Estimated by a model fitted to DFT

At the estimated r2SCAN level, interstitial Cu atoms with charge +2 in HfZrO4 in Pc (ordered ferroelectric) shows a migration enthalpy of 1.58 eV.
At the surrogate HSE06 level, N atom at an interstitial site, q = +3 in GeO2 (rutile) shows a migration energy of 1.31 eV.
According to surrogate HSE06, Zn on the Ga site paired with a Ga vacancy with charge -3 in GaN (wurtzite) has an energy barrier for diffusion (excluding formation) of 2.2 eV.
At the ML-estimated r2SCAN level, Pt on interstitial sites in charge state +1 in monoclinic ZrO2 shows a rate-limiting migration barrier of 2.88 eV.
At the ML-predicted HSE06 level, La at a site normally held by Ga paired with one H atom in an interstitial position at nearest-neighbour distance in beta-Ga2O3 in C2/m shows a binding energy (positive if they attract) (Fermi level at the conduction band's bottom) of 0.18 eV.
At the estimated HSE06 level, a complex of C at a site normally held by O and the Re_Hf substitutional defect at nearest-neighbour separation in monoclinic HfO2 in P21/c shows a pair binding energy (C_O(+6) + Re_Hf(+2) → C_O–Re_Hf(+8)) of -2.4 eV.
According to ML-estimated HSE06, the V_Si-H_i complex in α-quartz SiO2 has a neutral binding energy of 4.84 eV.
According to ML-HSE06, the B_C substitutional defect next to the N-on-Si substitution in 4H-SiC has a binding energy (positive if they attract) (Fermi level at mid-gap) of 2.05 eV.
According to ML-HSE06, the C interstitial adjacent to Cr at an interstitial site in β-Si3N4 (remark: shallow levels aren't counted) has a transition level above valence band (-1/-2) of 4.85 eV.
At the ML-estimated HSE06 level, S on Si's site next to interstitial Mn in silicon (remark: shallow levels aren't counted) shows a E_C − ε(+1/0) of 0.11 eV.
According to estimated HSE06, a complex of manganese at an aluminum site and zirconium replacing an aluminum atom in wurtzite AlN (remark: shallow levels aren't counted) has a ε(0/-1) − E_V of 4.87 eV.
According to surrogate r2SCAN, interstitial As diffusion in SrTiO3 in I4/mcm (tetragonal, charge +3) has a long-range migration barrier of 1.07 eV.